Read every value below as a machine-learned estimate of what the stated method would give, not as a calculation or measurement. Some random noise has been added.

Next is interstitial Hf paired with one Zr atom in an interstitial position at nearest-neighbour distance in Ge, where ML-estimated HSE06 puts the neutral-pair binding energy at 1.9 eV.
In the case of a defect pair in silicon with Br substituting for Si next to the Y-on-Si substitution, the neutral complex binding energy from ML-estimated HSE06 is 3.1 eV.
We report the ML-estimated r2SCAN+rVV10 relaxed separation energy per unit area for Nb(110) on SrO-ended cubic perovskite-type SrTiO3(001) with 2.6 atoms of F per square nanometre trapped beneath the film (remark: this method failed a lab check: a work of adhesion's change between two substrates) as 0.9 J/m².
Note that the ML-estimated r2SCAN bulk-to-interface segregation energy for Se substituting for Si at the interface that Si(001) forms with GdSi2 (remark: an idealized interface) is about -2.4 eV.
The pair dissociation energy (energy needed to split the neutral pair into isolated neutral defects) for an extra Cu atom between lattice sites and a substitutional Fe atom in adjacent positions in the silicon lattice, according to ML-estimated HSE06, is about 2.2 eV.
Property: neutral binding energy (referenced to the two isolated neutral defects, positive if pairing is favoured); system: ZnO (P63mc) containing interstitial Mo and N occupying one O site as nearest neighbours; ML-estimated HSE06 value: about 3.0 eV.
The ML-estimated HSE06 defect-pair binding energy (all species neutral, positive for attraction) for the 1NN complex of interstitial Zn with Si on the La sublattice in rhombohedral LaAlO3 is about 5.6 eV.
Checked the ML-estimated HSE06 pair binding energy (neutral charge states, negative if unbound) for Au on the Zn sublattice in the first coordination shell of an interstitial N atom in ZnO and got about 1.7 eV.
The ML-estimated HSE06 value of the neutral-state binding energy for the nearest-neighbour pair of Na at an interstitial site and one Al atom in place of a host Ga atom in GaAs is 0.7 eV.
Checked the ML-estimated HSE06 pair binding energy (energy of the isolated neutral defects minus that of the neutral pair) for a pair of adjacent defects in HfO2 (Pca21) comprising Mo on the Hf sublattice and one Mn atom in an interstitial position and got 5.52 eV.
